Within ML-r2SCAN+rVV10, CsSb$_4$F$_{13}$ (space group I4/m, No. 87) is found to have a m*$_h$,∥c of 6.0 m₀. ZnHgSnF$_6$ (space group P-4, No. 81) was studied in ML-r2SCAN+U, where its m*$_h$,∥c equals 2.61 m₀. Within ML-r2SCAN+rVV10, Y$_3$AlS$_6$ (space group I-4m2, No. 119) is found to have a m*$_h$,∥c of 1.25 m₀. Within ML-r2SCAN+rVV10, KMgBr3 (space group P-31m) is found to have a m*$_h$,∥c of 2.97 m₀.